Machine-learning estimates for possibly hypothetical materials (not first-principles results).

When BeCrKP2S6 [C2, monoclinic] is calculated with ML-r2SCAN+rVV10, the hole mass is 2.87 m_e. We ran ML-r2SCAN+U on CrCs2F12RbV2 [R-3m, rhombohedral] and found that its hole mass is 18.1 m_e. We ran ML-DFT-r2SCAN on F46HfIn7Na14Rb7 [P21/m, monoclinic] and found that its hole mass is 29.9 m_e. We ran ML-r2SCAN+rVV10 on CH4RuPO4·H2O [P21/c] and found that its hole mass is 12.4 m_e. We ran ML-DFT-r2SCAN on BaCa2N3Sc [Pnma, orthorhombic] and found that its hole mass is 2.58 m_e. We ran ML-r2SCAN+rVV10 on AlBrIInTe2 [P-1, triclinic] and found that its hole mass is 1.08 m_e. We ran ML-r2SCAN, averaged at 300 K, over all directions on In2Ni3O12Si3 [Ia-3d, cubic] and found that its mean hole mass is 7.6 mₑ. When BiNb3O9 [P21/m, monoclinic] is calculated with ML-DFT-r2SCAN, the hole mass is 2.54 m_e.